Machine-learning estimates for possibly hypothetical materials

Q: What does ML-r²SCAN+rVV10 give for the (310) surface of Mn2I2Br (C2/m)?
A: The surface energy per unit area is 0.24 J m⁻².